Estimates, from a fitted model

Columns: ML-estimated band gap energy [eV]; ML-estimated thermal conductivity [W/(m K)]; ML-estimated melting temperature T_m [kelvin]; ML-estimated Debye temperature [K]; ML-estimated enthalpy of formation ΔH_f [eV/atom]
Lu0.7Tm0.3VS4 is 1.5 2.0 1449 255 -1.4
CsBeNb0.5P0.5O4 is 4.4 1.9 1435 374 -2.8
Cs2NaGdI6 is 3.4 0.51 909 114 -1.7
AgTiS2 is 0.70 0.9 1367 269 -1.0
Sn0.13Te0.15Pb0.87Se0.85 is 0.13 0.9 1190 179 -0.46
CeInS2 (I-42d, no. 122) is 1.4 1.1 1522 234 -1.6
MgC0.98Ti0.02O3 is 5.4 9 1313 704 -2.3
Cs3GaGe2O7 is 4.8 1.3 1301 250 -2.1
PbCl0.6I0.4F is 3.5 0.52 815 152 -1.7
NaIn(PO4)F is 5.3 2.9 1487 446 -2.5
BaO0.96F0.04 is 4.4 1.8 2162 285 -2.9
VNO2F6 is 4.0 1.0 292 235 -1.9
BaCdTi2O6 is 3.3 2.1 1721 427 -3.0
RbHo2AsS7 is 2.4 0.9 1152 233 -1.3
Pb0.8Pd0.2SeS is 0.9 1.1 889 171 -0.33
Ca3H2Sb (Cmcm, no. 63) is 1.4 2.6 1378 343 -0.8
BeP4 is 1.0 14 1209 534 -0.28
TlAg0.1Bi0.9SeS is 0.36 0.48 966 157 -0.38
Ge0.1SeAl0.9 is 2.3 2.6 1306 270 -0.9
BN0.99Sb0.01 is 5.5 200 1903 1521 -1.3
Pb2IrO4 is 0.68 1.9 1221 222 -1.1
TlScAs2S7 is 2.0 0.9 880 207 -0.57
Cu2ZnSn0.92Ge0.08S4 is 1.5 4.0 1277 313 -0.59
TeO2F2 is 3.8 3.3 599 280 -1.4